| crystal | space group | system | theory | remark | result |
|---|---|---|---|---|---|
| orthorhombic intermetallic Zr3Al5 | Cmcm, No. 63 | - | ML-r²SCAN | - | ΔE_f -0.53 eV per atom |
| amorphous Pt55Al29B10P6 | - | - | ML-r²SCAN | a learned potential made the glass | per-atom formation energy -0.68 eV per atom |
| rhombohedral K4Li3Tl3Ga3F19 | R3, No. 146 | - | ML-r²SCAN | - | low-frequency dielectric constant 14.0 |
| orthorhombic RbAlTiO4 (rubidium aluminum titanium oxide) | Pna21, No. 33 | - | ML-r²SCAN | - | hole effective mass m_h* 5.9 m_e |
| BiSbSeS2 | Pnma | S and Bi on each other's sites, charge: 0 | ML-r²SCAN | - | energy cost of swapping two nearby atoms 2.42 eV |
| orthorhombic Ti9Tl2V3Tc4B12 | Fmmm, No. 69 | - | ML-r²SCAN | - | predicted band gap 0.00 eV |
| AlGaN2(0001)/NiSi2 interface | - | - | ML-r²SCAN | - | energy per unit interface area 1.16 J m⁻² |
| monoclinic LaNbO4 (lanthanum niobium oxide) | C2/m, No. 12 | (1 1 1) surface plane, from the bulk band edges | ML-r²SCAN | - | VBM depth below vacuum 6.70 eV |
| orthorhombic Li2B5C2N3 | C2221, No. 20 | - | ML-r²SCAN | - | r2SCAN-BTE orientationally averaged lattice thermal conductivity at 300 K in the isotopically pure limit 46 W/mK |
| PbTiO3/SrGeO3 heterojunction on BaTiO3(001) | - | - | an ML model of a dielectric-dependent hybrid + spin-orbit coupling | this method failed a lab check | valence band step from SrGeO3 to PbTiO3 0.97 eV |
| BaSi6 on 6H-SiC(000-1) | - | - | ML-r2SCAN with HSE06 band edges | this method failed a lab check | φ_Bn 1.28 eV |
| monoclinic Nb2Te3 (niobium telluride) | P21/m, No. 11 | (1 0 -1) surface plane | ML-RPBE | - | adsorption energy of atomic hydrogen at the GGA-RPBE level 0.39 eV |
| hexagonal intermetallic Ba12Ni8Ir3Pt | P6/mmm, No. 191 | neutral Pt vacancy, Pt-rich growth conditions | ML-r²SCAN | - | defect formation energy 1.95 eV |
| InSb4Te7 | P-3m1 | (0001) surface | an ML model of the study of adsorption in HSE06 (starting from r2SCAN+rVV10's structures) | - | adsorption energy E_ads of CO calculated with the HSE06 hybrid functional -0.01 eV |
| orthorhombic intermetallic HoMg12Ni3Au | Amm2, No. 38 | - | ML-r²SCAN | - | ΔE_f -0.15 eV per atom |
| 1L GaS in contact with Ta2Se | - | - | ML-r2SCAN+rVV10 | - | energy per unit area to separate the interface into unrelaxed slabs 0.28 J m⁻² |